Surrogate-model predictions

With ML-HSE, we obtain for an aluminum dopant on a boron site adjacent to vanadium at an interstitial site in h-boron nitride (P63/mmc, #194) a pairing energy (positive means attraction) for Al_B⁰ + vanadium_i⁺ ⇌ (Al_B-vanadium_i)⁺ of 1.11 eV.

Calculations on an arsenic dopant on a titanium site adjacent to a carbon dopant on a titanium site in rutile titanium dioxide (P42/mnm, #136) with surrogate HSE yield a pairing energy (positive means attraction) for As_Ti⁺ + C_Ti⁰ ⇌ (As_Ti-C_Ti)⁺ of 0.41 eV.

Calculations on Ag on Si's site next to Sr on Si's site in beta-Si3N4 (P63/m) with surrogate HSE yield a pairing energy (positive means attraction) for Ag_Si⁻ + Sr_Si⁰ ⇌ (Ag_Si-Sr_Si)⁻ of 1.46 eV.

With ML-estimated HSE, we obtain for a cadmium dopant on a gallium site adjacent to a nitrogen dopant on an oxygen site in beta-gallium oxide (C2/m, #12) a pairing energy (positive means attraction) for Cd_Ga⁰ + N_O²⁺ ⇌ (Cd_Ga-N_O)²⁺ of 1.47 eV.

Calculations on a substitutional silicon atom adjacent to lithium at an interstitial site in diamond (carbon) with ML-predicted HSE yield a pairing energy (positive means attraction) for Fermi level at the valence band maximum of 0.22 eV.

With ML-predicted HSE, we obtain for interstitial Fe next to interstitial O in diamond cubic Si (Fd-3m) a pairing energy (positive means attraction) for Fermi level at the valence band maximum of 0.44 eV.

Calculations on a tungsten dopant on a zinc site adjacent to a sulfur-site vacancy in zincblende zinc sulfide (F-43m, #216) with ML-HSE yield a pairing energy (positive means attraction) for W_Zn⁻ + V_S⁰ ⇌ (W_Zn-V_S)⁻ of 1.64 eV.

Calculations on a germanium dopant on a gallium site adjacent to a tellurium dopant on an antimony site in zincblende gallium antimonide (F-43m, #216) with surrogate HSE yield a pairing energy (positive means attraction) for Fermi level at the valence band maximum of -0.35 eV.